Calculated results with some random noise added

Calculations on diffusing La interstitials in the +3 charge state in ZnS (zinc-blende) with approximate r2SCAN yield a long-range migration barrier (in all three dimensions) of 0.86 eV.
Calculations on Br migration by the interstitial mechanism in AlAs (F-43m) (zinc-blende, charge +1) with approximate HSE06 yield a diffusion barrier (in all three dimensions) of 1.2 eV.
With approximate r2SCAN, we obtain for migration of interstitial P in Y3Al5O12 (Ia-3d) (garnet, charge -1) (remark: In r2SCAN a form with the displaced host atom further from the guest, or the host further rearranged, lies up to 0.3 eV below the lowest compact form) a hopping barrier for long-range diffusion (in all three dimensions) of 0.52 eV.
Calculations on one Na atom in an interstitial position as a nearest neighbour of Al substituting for Si in alpha-quartz SiO2 (P3221) with approximate HSE06 yield a thermodynamic charge transition level (+1/0) from the valence band of 0.21 eV.
With approximate HSE06, we obtain for a fluorine interstitial beside a N_O substitution in baddeleyite-type HfO2 (remark: N_O–F_i(+3) can rearrange into a lower defect; the host may rearrange around N_O–F_i(+3); N_O–F_i can rearrange into a lower defect; F_i can rearrange into a lower defect) a charge-conserving binding energy for N_O(+4) + F_i(-1) → N_O–F_i(+3) of 2.68 eV.
Calculations on interstitial N diffusion in BAs (F-43m) (zinc-blende, charge -1) with approximate r2SCAN yield a long-range migration barrier (in all three dimensions) of 1.24 eV.
Calculations on fluorine in place of one oxygen atom next to a vacancy on the oxygen site in hexagonal La2O3 with approximate HSE06 yield a binding energy of the pair in charge state -1 of 0.28 eV.
With approximate HSE06, we obtain for the V_N-H_i complex in beta-Si3N4 (remark: the host may rearrange around v_N–H_i(0)) a binding energy with pair and constituents neutral of 3.99 eV.
With approximate HSE06, we obtain for the 1NN complex of a single Ti atom replacing Ga with interstitial O in β-Ga2O3 a neutral-state association energy of 0.44 eV.
With approximate HSE06, we obtain for a complex of Zn on the Si site and Zn at a Si site in diamond cubic Si a transition level above valence band (0/-1) of -0.11 eV.
Calculations on the first-neighbour pair formed by the Hf-on-Al substitution and the Si-on-Al substitution in corundum (Al2O3) with approximate HSE06 yield a binding energy (positive if they attract) (Hf_Al(+1) + Si_Al(+1) → Hf_Al–Si_Al(+2)) of -0.17 eV.
With approximate HSE06, we obtain for one N atom in place of a host O atom and Ag at a site normally held by Zn on neighbouring sites in wurtzite ZnO (P63mc) a pair binding energy for a Fermi level at the conduction band's bottom of -0.76 eV.
Calculations on substitutional Ti on the Hf sublattice beside C on the O site in HfZrO4 (Pc) (an ordered alloy) with approximate HSE06 (remark: some electrons of C_O–Ti_Hf(-3) may be the host's own) yield a defect-pair binding energy for C_O(-2) + Ti_Hf(-1) → C_O–Ti_Hf(-3) of -0.52 eV.
With approximate HSE06, we obtain for a complex of a vacancy on the O site and a vacancy on the Sr site in tetragonal SrTiO3 (remark: sensitive to the host's soft mode; the perfect host can distort, which the reference lacks; the host may rearrange around v_O–v_Sr(+2); the host may rearrange around v_Sr(0)) a binding energy (attraction positive) for v_O(+2) + v_Sr(0) → v_O–v_Sr(+2) of 0.13 eV.
With approximate HSE06, we obtain for a Na_Ca substitution next to yttrium replacing a calcium atom in fluorite CaF2 (remark: the host may rearrange around Na_Ca–Y_Ca(-2); the host may rearrange around Y_Ca(-1)) an equilibrium binding energy at the conduction band's bottom of -0.41 eV.
Calculations on a nearest-neighbor pair of an extra, interstitial O atom and substitutional Ge on the Zr sublattice in monoclinic ZrO2 with approximate HSE06 yield a pair binding energy (Ge_Zr(0) + O_i(-2) → Ge_Zr–O_i(-2)) of 0.67 eV.
Calculations on the interstitial Mn atom, q = 0 in HfSiO4 (I41/amd) (zircon-type, unpaired electrons: 3) with approximate r2SCAN yield a long-range migration barrier (along [0 0 1]) of 0.06 eV.
With approximate r2SCAN, we obtain for interstitial Mo atoms in charge state +2 in WSe2 (bulk 2H, unpaired electrons: 4) (remark: r2SCAN's barrier changed by -0.13 eV from the smaller supercell to the larger, so it may not be converged in the cell's size) a migration barrier (within the (0 0 1) plane) of 1.06 eV.
With approximate HSE06, we obtain for the O_N-O_N complex in bulk hexagonal BN (remark: the host may rearrange around O_N–O_N(-2)) a binding energy for E_F pinned at the conduction band's bottom of 2.85 eV.
With approximate HSE06, we obtain for beryllium on the gallium site paired with the gallium vacancy in CuAu-type InGaAs2 (an ordered alloy) (remark: Be_Ga–v_Ga(0) can rearrange into a lower defect; the host may rearrange around Be_Ga–v_Ga(0); Be_Ga–v_Ga can rearrange into a lower defect; v_Ga can rearrange into a lower defect) a binding energy with pair and constituents neutral of 0.2 eV.
Calculations on a vacancy of Al next to interstitial H in rhombohedral LaAlO3 with approximate HSE06 (remark: at or just beyond a band edge in HSE06) yield an energy of the -2/-4 transition above the valence band top of 5.59 eV.
Calculations on O replacing a N atom paired with the N vacancy in wurtzite AlN with approximate HSE06 yield a binding energy with pair and constituents neutral of 1.69 eV.
With approximate HSE06, we obtain for the oxygen vacancy beside aluminum on the germanium site in alpha-quartz GeO2 (P3121) a binding energy (positive if they attract) (Al_Ge(-1) + v_O(0) → Al_Ge–v_O(-1)) of -0.28 eV.
Calculations on zirconium migration by the interstitial mechanism in MgO (Fm-3m) (rock-salt, charge +2, unpaired electrons: 2) with approximate r2SCAN (remark: In r2SCAN a form with the displaced host atom further from the guest, or the host further rearranged, lies up to 0.6 eV below the lowest compact form; If the spin changes on the way, to 0 unpaired electrons, the barrier in r2SCAN could be as low as 0.55 eV; If the spin changes on the way, to 0 unpaired electrons, the barrier in HSE06 could be as low as 0.45 eV) yield a migration barrier (in all three dimensions) of 1.31 eV.